Neural-network predictions (not calculations).

- C4MnTi3 (space group Pmma): ML-r²SCAN (remark: without LO-TO splitting) highest-frequency Γ mode without LO–TO splitting 785 cm-1
- Nb3Se2 (space group I4/mmm), (103) surface: ML-r²SCAN+rVV10 work function φ 4.1 eV